Estimated by a model fitted to DFT

Calculations on Fe at an Y site beside F replacing an O atom in C-type Y2O3 with estimated HSE06 (remark: shallow levels aren't counted) yield a 0/-1 thermodynamic level below the CBM of 0.63 eV.

With ML-predicted HSE06, we obtain for Be on the Al site next to Ta substituting for Al in wurtzite AlN [P63mc] (remark: shallow levels aren't counted) a ε(+1/0) measured down from the conduction band edge of 1.52 eV.